Approximate values from a learned model (not first-principles results):

[ML-r²SCAN+rVV10] melt-quenched amorphous Hf-Zr-Al-Ti-O (cation ratio Hf:Zr:Al:Ti = 49:26:12:13) (remark: a learned potential made the glass): formation energy per atom (E_form) = -3.60 eV/atom
[ML-DFT-r2SCAN] CdAl2GeAs4 (P-42m, no. 111), (101) face: specific surface energy = 0.74 J/m²
[ML-r²SCAN+rVV10] Rh(001)/Ca-terminated CaTiO3(010) interface (remark: this method failed a lab check): work of separation (WoS) = 1.36 J/m²
[ML-RPBE] Ni4PdRh3 (P4/mmm, no. 123), (113) face: ΔE_S (RPBE) = -1.78 eV